| Crystal | Space group | Case | Method | Surface energy [J/m2] |
|---|---|---|---|---|
| Ga9Sn2SiSbAs5 | C2 | (51-1) surface | ML-r2SCAN | 0.67 |
| chromium monoboride (CrB) | #33 | (0 1 0) surface plane | ML-r2SCAN | 3.30 |
| Sm3GaO | Cmcm | (010) surface | ML-r2SCAN | 0.99 |
| Ta3Re2Mo9Au2 | #63 | (1 3 1) surface plane | ML-r2SCAN | 2.73 |
| Sc5Sn3 | #140 | (2 1 3) surface plane | ML-r2SCAN | 1.21 |
| Sr7Ca4Ga4Ni2Pt2 | Pmmm | (100) surface | ML-r2SCAN | 0.56 |
| indium phosphate (InPO4) | #159 | (10-10) surface plane | ML-r2SCAN+rVV10 | 0.89 |
| Y7Si2C4Se2 | #38 | (1 1 1) surface plane | ML-PBEsol | 1.07 |